Estimated by a model fitted to DFT

formula  space group  system  theory  remark  result
zinc-blende SiGe  F-43m  Se on Ge's site next to interstitial Be, an ordered alloy  surrogate HSE  shallow levels aren't counted  donor level (+1/0) above Ev 0.69 eV
2H-WS2  -  beryllium–cobalt defect pair (Be_{W}–Co_{i})  estimated HSE  -  binding energy of the complex ((Be_{W}-Co_{i})′′ from Be_{W}′′′ + Co_{i}^{•}, energy released on pairing) 1.93 eV
hexagonal BN  -  beryllium–sodium defect pair (BeB–NaB)  estimated HSE  -  binding energy of the complex ((Be_{B}-Na_{B})^{•} from Be_{B}^{×} + Na_{B}^{×} + h⁺, energy released on pairing) 2.05 eV
MgO  Fm-3m  Sc on Mg's site next to interstitial H  estimated HSE  -  binding energy of the complex (neutral defects, energy released on pairing) 3.23 eV